Surrogate-model predictions

YbHg(100)/Pd3B(001) junction
functional: surrogate r2SCAN+rVV10
work of interfacial separation: 3 J/m2

Ca(100)/MgO2H2(0001) junction
functional: surrogate r2SCAN+rVV10
remark: this method failed a lab check: work of separation
work of interfacial separation: 0.4 J/m2

P63/mmc GaS(0001) on P63/mmc K3Sb(10-10)
functional: surrogate r2SCAN+rVV10
work of interfacial separation: 0.3 J/m2

Fm-3m LuS(100) on Pm-3m HfIr3(100)
functional: surrogate r2SCAN+rVV10
work of interfacial separation: 3.8 J/m2

CaSO4(001)/ZnF2(100) junction
functional: surrogate r2SCAN+rVV10
work of interfacial separation: 0.7 J/m2

Amm2 La4O4Se3(100) on R-3m RbTmS2(0001)
functional: surrogate r2SCAN+rVV10
work of interfacial separation: 0.6 J/m2

body-centered cubic W(110)/As2O5(110) junction
functional: surrogate r2SCAN+rVV10
remark: this method failed a lab check: work of separation
work of interfacial separation: 3.2 J/m2

PbSe(111)/Bi2O2Se(101) junction
functional: surrogate r2SCAN+rVV10
work of interfacial separation: 0.4 J/m2

CuPd(110) on TaSi2(11−21)
functional: surrogate r2SCAN+rVV10
remark: this method has passed no lab check, and failed one on pairs that react
work of separation (WoS): 3.7 J/m2

Au(001) on Si-ended Mo3Si(110) (A15 structure)
functional: surrogate r2SCAN+rVV10
remark: this method has passed no lab check, and failed one on pairs that react
work of separation (WoS): 2.6 J/m2

P63/m Nb3S4(10-10) on R-3m CaCN2(11-20)
functional: surrogate r2SCAN+rVV10
remark: this method failed a lab check: work of separation
work of interfacial separation: 1.1 J/m2

Al(111) on HfSiO4(100)
functional: surrogate r2SCAN+rVV10
remark: this method failed a lab check: a work of adhesion's change between two substrates
work of separation (WoS): 0.8 J/m2

Ta2Si(101)/Ti2AlC(0001) junction
functional: surrogate r2SCAN+rVV10
work of interfacial separation: 4.1 J/m2

Au(111) on CaO(001)
functional: surrogate r2SCAN+rVV10
remark: this method failed a lab check: a work of adhesion's change between two substrates
work of separation (WoS): 0.8 J/m2

YPt2(110)/Y2BiO2(001) junction
functional: surrogate r2SCAN+rVV10
work of interfacial separation: 3 J/m2

LaZn5(0001)/Mn2Au(110) junction
functional: surrogate r2SCAN+rVV10
work of interfacial separation: 2.7 J/m2

Tm(10-10)/NdHg(111) junction
functional: surrogate r2SCAN+rVV10
work of interfacial separation: 2.2 J/m2

NiSi2(111)/Si(111) junction
functional: surrogate r2SCAN+rVV10
remark: this method failed a lab check: work of separation
work of interfacial separation: 2.8 J/m2

P63/mmc Tb(0001) on Pnma Nb2C(100)
functional: surrogate r2SCAN+rVV10
work of interfacial separation: 3.7 J/m2

I4/m Nb5Se4(110) on P63/mmc TiSe(10-10)
functional: surrogate r2SCAN+rVV10
work of interfacial separation: 1.1 J/m2

cubic CdS(110)/Ba3TiS5(001) junction
functional: surrogate r2SCAN+rVV10
work of interfacial separation: 0.7 J/m2

P63/mmc MoS2(0001) on I-42d CuBSe2(101)
functional: surrogate r2SCAN+rVV10
work of interfacial separation: 0.4 J/m2

In(110)/LuPd(100) junction
functional: surrogate r2SCAN+rVV10
work of interfacial separation: 2.6 J/m2

Mo3B2(110)/FeSi(110) junction
functional: surrogate r2SCAN+rVV10
remark: this method failed a lab check: work of separation
work of interfacial separation: 5 J/m2